Ag8AlGa2 (#12) | ML-DFT (r2SCAN) | interband contribution to ε2 at 0.75 eV 48
Sr4MgSi3 (#140) | ML-DFT (r2SCAN) | interband contribution to ε2 at 0.75 eV 8
Cu2Pd5Al (#55) | ML-DFT (r2SCAN) | interband contribution to ε2 at 0.75 eV 58
Mg6CrS8 (#225) | ML-DFT (r2SCAN) | interband contribution to ε2 at 0.75 eV 6
Hf12Mo2C2Se2N (#44) | ML-DFT (r2SCAN) | interband contribution to ε2 at 0.75 eV 39
Sr2IrZnGe6 (#99) | ML-DFT (r2SCAN) | interband contribution to ε2 at 0.75 eV 54
Pr2Cu2AlC (#71) | ML-DFT (r2SCAN) | interband contribution to ε2 at 0.75 eV 35
Sr3Rh8Cu (#160) | ML-DFT (r2SCAN) | interband contribution to ε2 at 0.75 eV 61
Co3Mg2Al3 (#12) | ML-DFT (r2SCAN) | interband contribution to ε2 at 0.75 eV 34
Mg6Pt5Ga (#71) | ML-DFT (r2SCAN) | interband contribution to ε2 at 0.75 eV 56
Ca4Pd3Pt (#25) | ML-DFT (r2SCAN) | interband contribution to ε2 at 0.75 eV 41
LaNiBSbP (#129) | ML-DFT (r2SCAN) | interband contribution to ε2 at 0.75 eV 30
NiZn2Al (#123) | ML-DFT (r2SCAN) | interband contribution to ε2 at 0.75 eV 15
TiIrRh2 (#123) | ML-DFT (r2SCAN) | interband contribution to ε2 at 0.75 eV 36
RuGa (#221) | ML-DFT (r2SCAN) | interband contribution to ε2 at 0.75 eV 7
Y3AgGa3 (#12) | ML-DFT (r2SCAN) | interband contribution to ε2 at 0.75 eV 44
Zr4MgCu3 (#47) | ML-DFT (r2SCAN) | interband contribution to ε2 at 0.75 eV 49
BaCoIn3 (#221) | ML-DFT (r2SCAN) | interband contribution to ε2 at 0.75 eV 21
Y2SrIr4Si3 (#115) | ML-DFT (r2SCAN) | interband contribution to ε2 at 0.75 eV 30
La6Mg23Ir (Fm-3m) | ML-DFT (r2SCAN) | interband contribution to ε2 at 0.75 eV 72
Au6SnSb (#25) | ML-DFT (r2SCAN) | interband contribution to ε2 at 0.75 eV 77
NiZrPd (#99) | ML-DFT (r2SCAN) | interband contribution to ε2 at 0.75 eV 32
Ga3Ni10Sn4Ge3 (#143) | ML-DFT (r2SCAN) | interband contribution to ε2 at 0.75 eV 44
SrPt5Ga2 (#71) | ML-DFT (r2SCAN) | interband contribution to ε2 at 0.75 eV 29